1. I4/mcm Ta2Si(101) on R-3m GeSb2Te4(0001): ML-r2SCAN+rVV10 with HSE06 band edges (remark: this method failed a lab check) electron Schottky barrier 0.10 eV
2. Y<sub>2</sub>Pt<sub>4</sub>ThSn<sub>3</sub> (P-4m2): ML-r²SCAN estimated energy gap 0.00 eV
3. Hf<sub>3</sub>Ge<sub>2</sub> on top of InAlP<sub>2</sub>(110): ML-r²SCAN specific interface energy γ<sub>i</sub> 0.50 J m⁻²
4. Ti<sub>4</sub>NbAl (Cmmm): ML-r²SCAN modulus of rigidity 53 GPa
5. Sb(0001)/Al<sub>2</sub>O<sub>3</sub>(0001) (corundum type) interface: ML-r2SCAN+rVV10 with HSE06 band edges electron Schottky barrier 5.50 eV
6. interface of In<sub>0.125</sub>Al<sub>0.875</sub>As<sub>0.5</sub>P<sub>0.5</sub> with AlGaAs (Al fraction 0.1875) on In<sub>0.75</sub>Al<sub>0.25</sub>P(110): ML-HSE06 + SOC (remark: this method failed a lab check) ΔE<sub>v</sub> (first layer relative to the second layer) -0.54 eV
7. BeGeN<sub>2</sub> (Pna2<sub>1</sub>), substitutional P impurity at the N site: ML-HSE06 (remark: further charges may be stable) (1+/0) defect level above the top of the valence band 0.85 eV
8. Ba<sub>6</sub>Sr<sub>3</sub>MgMn<sub>2</sub>Te<sub>12</sub> (P2/m): ML-HSE06 estimated energy gap 2.13 eV
9. amorphous zinc indium gallium magnesium oxide (In/(Zn+In+Ga+Mg) = 0.28, Ga/(Zn+In+Ga+Mg) = 0.06, Mg/(Zn+In+Ga+Mg) = 0.06): ML-r2SCAN+rVV10 (remark: a learned potential made the glass) formation energy per atom (E<sub>form</sub>) -1.71 eV per atom
10. (001)-oriented CoMo<sub>3</sub>S<sub>4</sub> surface (P-1), from the bulk band edges: ML-r²SCAN ionisation energy 5.13 eV
11. amorphous La80Ba20 oxide: ML-r2SCAN+rVV10 (remark: a learned potential made the glass) Young's modulus E 62 GPa
12. Sc<sub>4</sub>TiIn<sub>5</sub> (P4/mmm): ML-r²SCAN formation energy -0.48 eV per atom
13. amorphous Se-As-Si-Sb (29 at.% As, 28 at.% Si and 4 at.% Sb, balance Se): ML-HSE06 (remark: a learned potential made the glass) estimated band gap excluding tail states 2.22 eV
14. La<sub>8</sub>AgSn<sub>2</sub> (C2/m): ML-r²SCAN estimated energy gap 0.00 eV
15. Ni<sub>24</sub>Pd<sub>5</sub> (R-3m): ML-r²SCAN estimated energy gap 0.00 eV
16. amorphous tin titanium silicon lead oxide (Ti/(Sn+Ti+Si+Pb) = 0.3, Si/(Sn+Ti+Si+Pb) = 0.18, Pb/(Sn+Ti+Si+Pb) = 0.18): ML-r²SCAN (remark: a learned potential made the glass) static relative permittivity 16.0
17. (10-12)-oriented AuAgAs surface (P6<sub>3</sub>/mmc): ML-r2SCAN+rVV10 WF 4.86 eV
18. (210)-oriented Rh<sub>2</sub>Hf<sub>3</sub> surface (P-4m2): an ML model of the study of adsorption in HSE06 (starting from r2SCAN's structures) ΔE_O* (HSE06) -3.18 eV
19. (210)-oriented AgCu<sub>2</sub>PO<sub>4</sub> surface (P-42c): ML-r2SCAN+rVV10 ionisation energy 5.26 eV
20. amorphous Si66Y24La10 oxynitride with 30% N: an ML model of a learned potential mass density ρ<sub>m</sub> 3.77 g/cc
21. CuZn on top of diamond(100): ML-r2SCAN with HSE06 band edges (remark: this method failed a lab check) electron Schottky barrier 4.69 eV
22. amorphous Te-Se-Ge (34 at.% Se and 29 at.% Ge, balance Te): ML-r2SCAN+rVV10 (remark: a learned potential made the glass) formation energy per atom (E<sub>form</sub>) -0.06 eV per atom
23. Mg2SiO4 (Cmc21), Al on Si's site: ML-HSE06 (remark: further charges may be stable) acceptor ionization energy (0/1-) 0.61 eV
24. Cs4Y3NpS8 (C2221): ML-r2SCAN+rVV10 average electron effective mass 0.56 mₑ
25. Na4MgMoN4 (I222): ML-r²SCAN average electron effective mass 1.06 mₑ
26. Si<sub>3</sub>I<sub>4</sub>Br<sub>2</sub>F<sub>6</sub> (C2/c): ML-r2SCAN+rVV10 effective hole mass 3.4 mₑ
27. film of Imma Zn<sub>2</sub>SnO<sub>4</sub>(001) [spinel (100)] on R-3c Al<sub>2</sub>O<sub>3</sub>(01-12): ML-r2SCAN+rVV10 with HSE06 band edges ΔE<sub>v</sub> (film relative to the substrate) 0.87 eV
28. Ni8Mn3O11 (R-3m): ML-HSE06, on the structure from r2SCAN+U electronic dielectric constant 4.96
29. Zr (P6/mmm), isolated Al solute atom: ML-r²SCAN solution energy E<sub>sol</sub> (elemental solute reference) -0.75 eV
30. Cs<sub>2</sub>LiSbBr<sub>6</sub> (Fm-3m): ML-r2SCAN+rVV10 effective hole mass 1.33 mₑ
31. ScRh2Sn (Fm-3m), (110) surface: ML-RPBE energy of carbon adsorption with the revised Perdew–Burke–Ernzerhof (RPBE) functional 2.43 eV
32. Bi(0001)/matlockite-type LaOBr(001) interface: ML-r2SCAN+rVV10 (remark: this method failed a lab check) ideal work of separation 0.22 J m⁻²